Estimates, from a fitted model

Each compound, then its ML-estimated enthalpy of formation [eV/atom]
Au3Th, -0.63
UGa2FeGePt, -0.54
Th0.3Te0.7, -1.33
Al5Th, -0.31
UAg2O4, -1.97
PoSb, -0.08
Np2O3, -3.44
Pu2S3, -2.14
Th2SrGe6O17, -2.59
Ir2ThGe2, -0.84
PaBaF7, -4.08
NiU, -0.20
Si3Np, -0.40
NpGe12, -0.09
U2GeH4O10, -2.24
Ac2AsH2Cl, -1.49